At the ML-r2SCAN meta-GGA level, the (012) surface of Ca2MgAsN in P21/m shows an IP of 3.4 eV. According to ML-r2SCAN+U, the (001) facet of Ca$_{3}$Nb$_{2}$Bi$_{4}$WO$_{17}$ in P2$_{1}$/c has an IP of 6.1 eV. At the ML-r2SCAN+rVV10 level, the (100) surface of RbLi11TaSb3S16 in P21 shows an IP of 5.8 eV. At the ML-r2SCAN meta-GGA level, the (01$\bar{1}$2) facet of Sr$_{3}$Tb$_{4}$O$_{9}$ in R32 (remark: 4f levels left out) shows an IP of 4.3 eV. According to ML-r2SCAN+rVV10, the (110) facet of K$_{2}$LiAs$_{3}$O$_{9}$ in Pn$\bar{3}$ has an IP of 6.1 eV. According to ML-r2SCAN+rVV10, the (11$\bar{2}$4) facet of WN$_{2}$H$_{2}$ in P6$_{3}$/mmc has an IP of 4.0 eV. According to ML-r2SCAN+rVV10, the (101) facet of MgGa$_{2}$Te$_{3}$Se in P1 has an IP of 5.7 eV. At the ML-r2SCAN+rVV10 level, the (001) facet of Bi$_{3}$InMg$_{2}$Se$_{8}$ in C2/m shows an IP of 5.6 eV.